ML-r²SCAN+rVV10 with HSE06 band edges predicts that antisite sulfur on the lithium sublattice (S_Li) in TiLiCsS3 (space group Cmcm, #63) (remark: further charges may be stable) has a charge-state transition level (+/0) referenced to the VBM of 1.03 eV.

ML-r²SCAN with HSE06 band edges gives a bismuth monovacancy (V_Bi) in BiSnCs (space group Cmc21, #36) (remark: further charges may be stable) a charge-state transition level (+/0) referenced to the VBM of 0.41 eV.

ML-DFT-HSE06 gives arsenic-site sulfur (S_As) in Ge2SiAs3 (space group C2/m, #12) (remark: further charges may be stable) a charge-state transition level (+/0) referenced to the VBM of 1.04 eV.

ML-r²SCAN with HSE06 band edges predicts that oxygen-site nitrogen (N_O) in Ti3ZrO8 (space group C2/c, #15) (remark: further charges may be stable) has a charge-state transition level (+/0) referenced to the VBM of 1.61 eV.

ML-r²SCAN with HSE06 band edges predicts that arsenic-site oxygen (O_As) in Ga2SrAs2 (space group P2/m, #10) (remark: further charges may be stable) has a charge-state transition level (+/0) referenced to the VBM of 0.21 eV.

ML-r²SCAN with HSE06 band edges gives Ge on C's site in C16H19FO (space group P21) (remark: further charges may be stable) a charge-state transition level (+/0) referenced to the VBM of 0.91 eV.

ML-DFT-HSE06 predicts that Al vacancy in CdAlAsTe (space group R3m) (remark: further charges may be stable) has a charge-state transition level (+/0) referenced to the VBM of 0.40 eV.

ML-DFT-HSE06 predicts that Ge on Al's site in Al4SnO7 (space group Pmn21) (remark: further charges may be stable) has a charge-state transition level (+/0) referenced to the VBM of 3.19 eV.

ML-r²SCAN+rVV10 with HSE06 band edges gives interstitial As in BiAsO3 (space group P21/c) (remark: further charges may be stable) a charge-state transition level (+/0) referenced to the VBM of 2.19 eV.

ML-r²SCAN with HSE06 band edges gives Sb on Sn's site in Zn2SnSiP4 (space group I-4) (remark: further charges may be stable) a charge-state transition level (+/0) referenced to the VBM of 1.48 eV.

ML-DD-RSH-CAM predicts that samarium-site zirconium (Zr_Sm) in CsSmC2O6 (space group C2/c, #15) (remark: further charges may be stable; 4f levels left out) has a charge-state transition level (+/0) referenced to the VBM of 6.03 eV.

ML-DFT-HSE06 gives calcium-site aluminum (Al_Ca) in ThCaK2Se4 (space group P2/m, #10) (remark: further charges may be stable) a charge-state transition level (+/0) referenced to the VBM of 2.28 eV.